Output of a DFT surrogate for real and hypothetical materials.

ML-r2SCAN+U gives Cl5F15Nb12O4 (P-6m2) (remark: without LO-TO splitting) a highest Γ-point phonon frequency of 705 1/cm.

ML-r2SCAN predicts that Cu2GaO4Ru (P-3m1) (remark: without LO-TO splitting) has a highest Γ-point phonon frequency of 738 1/cm.

ML-r2SCAN+U gives O10PtVYZr2 (P-1) (remark: without LO-TO splitting) a highest Γ-point phonon frequency of 831 1/cm.

ML-r2SCAN gives C2CuK2O6 (P21/c) (remark: without LO-TO splitting) a highest Γ-point phonon frequency of 1523 1/cm.